Please note that all values here are machine-learned estimates of the indicated method's results, not actual calculations or measurements. Some random noise has been added.

[ML-estimated r2SCAN] The segregation energy per dopant atom for an interface between ScSi (CrB type) and SiGe(110) containing Cl at an interstitial site (remark: an idealized interface) is -4.3 eV.
The interfacial dopant segregation energy obtained with ML-estimated r2SCAN for an extra F atom between lattice sites at the buried interface of Gd3Si5 (AlB2 type with ordered vacancies)-covered Ge(001) (remark: an idealized interface) is -2.8 eV.
[ML-estimated r2SCAN] The best-site segregation energy (interface minus semiconductor interior) for a substitutional N atom at the plane of contact between PdSi and Ge(111) (remark: an idealized interface) is -1.3 eV.
ML-estimated r2SCAN predicts the dopant segregation energy (best interface site relative to the semiconductor interior, negative if the interface is preferred) for Hf5Ge3 (Mn5Si3 type) on Si(110) with the Fe interstitial at the interface (remark: an idealized interface) to be -3.0 eV.
Q: What is the ML-estimated HSE06 defect binding energy (pair and separate parts all uncharged, positive means bound) for the first-neighbour pair formed by substitutional Ni on the Hf site and the Ru_i defect in polar orthorhombic HfO2? A: 6.3 eV.
The ML-estimated HSE06 data give the pair dissociation energy (energy needed to split the neutral pair into isolated neutral defects) for an extra Ta atom between lattice sites directly beside Br occupying one Ge site in germanium as 2.3 eV.
With exchange and correlation described by ML-estimated HSE06, the binding energy of the added interstitial for the Pd interstitial attached to a vacancy whose nearest neighbours include three P in germanium (remark: all defects neutral) is 3.34 eV.
For zinc-blende GaP containing the Co interstitial and C on the P sublattice as nearest neighbours (remark: all defects neutral), the binding energy expected from ML-estimated HSE06 is about 1.67 eV.
Question: For the B-on-Ge substitution at the boundary between Ge(110) and a film of NbGe2 (remark: an idealized interface), what is the segregation energy (energy change on moving the dopant from inside the semiconductor to its most stable interface site) in ML-estimated r2SCAN? Answer: -0.43 eV.
For the vacancy-dopant cluster binding energy (amount by which the neutral cluster lies below all its isolated neutral parts) for the vacancy-dopant cluster In3SV in Ge, the ML-estimated HSE06 value is 5.3 eV.
With ML-estimated HSE06, the pair binding strength (energy by which the neutral pair lies below its separate neutral constituents) for the V_N defect and a single Sb atom replacing Ga side by side in wurtzite GaN is about 2.32 eV.
As for the defect in germanium made by adding one H atom in an interstitial position to the N4V complex, the neutral-interstitial binding energy with ML-estimated HSE06 comes out at about 2.31 eV.
The ML-estimated HSE06 number for the neutral-pair binding energy (positive when the pair is more stable than its separate neutral parts) of the nearest-neighbour pair of the Mg_Mo substitutional defect and substitutional Fe on the Mo site in monolayer MoS2 is 1.3 eV.
